| Crystal | Space group | Case | Method | Result |
|---|---|---|---|---|
| CrNdSe$_3$ | Pnma | - | ML-r²SCAN | m$_e$* (DOS) 0.71 m₀ |
| CsFO$_3$Se | P2$_1$/c | - | ML-r²SCAN | phonon contribution to the Helmholtz free energy (T = 1000 K) -345 meV atom⁻¹ |
| AsK$_2$O$_8$P$_2$ | P4bm | - | ML-r2SCAN+U | estimated dE_g^dir/d ln V -0.56 eV |
| Mo$_3$Ni | R-3m | - | ML-r²SCAN | Poisson ratio (ν) 0.321 |
| Li$_3$Np$_3$S$_8$Zr | R-3m | - | ML-r2SCAN shifted to the HSE06 gap | refractive index at a wavelength of 589 nm 2.77 |
| Hf2ZrGe3 | Pnma | - | ML-r²SCAN | maximum Drude plasma frequency 2.53 eV |
| CuLa$_2$O$_6$Pt | P2$_1$/c | - | ML-r²SCAN | Debye temperature from the first moment of the phonon density of states 574 K |
| Mn2Mg4InBi | P4/mmm | - | ML-r²SCAN | crystal binding energy relative to isolated atoms 2.32 eV/atom |
| Ga$_2$IrLa | Cmmm | - | ML-r²SCAN | Im ε$_{inter}$ at ħω = 5 eV 8.6 |
| AgMgGaSe3 | I-42d | - | ML-HSE | estimated minimum direct band gap 1.91 eV |
| BBa | Cmcm | - | ML-r2SCAN+rVV10 | maximum Drude plasma frequency 3.83 eV |
| Be$_2$CuGaTe$_4$ | I-42m | (110) facet, from the bulk band edges | ML-r²SCAN | electron affinity 3.85 eV |